Values estimated by a neural network for known or invented materials (not first-principles results).

Crystal, Space group, Case, Functional, Remark, Result
"crystalline AlTiN2/amorphous HfO2 gate stack, with 4.5 interfacial O atoms per nm²", -, -, ML-r²SCAN, a learned potential made the glass; this method failed a lab check, "Φ_m,eff 4.80 eV"
trigonal O2 S1 Tm2, #164, -, ML-HSE, 4f levels left out, estimated bandgap energy 4.21 eV
amorphous P36B64 at 2.424 g/cm³, -, -, ML-r2SCAN+rVV10, a learned potential made the glass, Young's modulus E 204 GPa
K2ZnHfSe4, I-42m, -, ML-r²SCAN, -, electronic contribution to the dielectric constant from r2SCAN 4.72
SrF2(110) deposited on MgV2O6(001), -, -, ML-r2SCAN+rVV10 with HSE06 band edges, -, VBM of the film relative to the substrate -2.30 eV
ZnO(10-10) covered by Ti5Si3, -, -, ML-r2SCAN with HSE06 band edges, this method failed a lab check, E_c − E_F at the interface -0.19 eV
Nb, -, dilute solid solution of rhodium, ML-r²SCAN, -, dissolution energy from the elemental solute -1.41 eV
amorphous hafnium scandium oxynitride (Hf0.65Sc0.35O0.894N0.621), -, -, ML-r2SCAN+rVV10, a learned potential made the glass, density 8.03 g/cc
crystalline Hf3Ta/amorphous ZrO2 gate stack, -, -, ML-r²SCAN, a learned potential made the glass, work of adhesion W_ad for rigid separation 4.60 J m⁻²
BeGaAsS, R3m, -, "ML-r2SCAN+rVV10, quasi-harmonic to first order", -, mean linear thermal expansion coefficient at room temperature from r2SCAN 6.4 ppm/°C
triclinic B6 Ca7 O18 Ti1, #1, -, ML-r²SCAN, -, estimated bandgap energy 3.65 eV
LaGaO3(001) covered by Hf(10-10), -, -, ML-r2SCAN+rVV10, this method failed a lab check, work per unit area to separate the interface into two free surfaces 3.18 J m⁻²
Pmc21 AlGaN2(100) [wurtzite (11-20)] on P21/c HfO2(111), -, -, ML-r2SCAN+rVV10, this method failed a lab check, work per unit area to separate the interface into two free surfaces 2.42 J m⁻²
"In0.125Al0.1875Ga0.6875As–InP heterointerface, strained to In0.875Al0.125P (001)", -, -, ML-HSE06+SOC, this method failed a lab check, CBM of the second layer relative to the first layer -0.04 eV
MgCdO2, P3m1, Cd on O's site, ML-HSE, further charges may be stable, trap level E_t − E_v (+1/0) 2.23 eV
GaAs0.0625Sb0.9375/Al0.0625Ga0.9375Sb on GaSb(110), -, -, ML-HSE06+SOC, this method failed a lab check, CBM of the second layer relative to the first layer 0.15 eV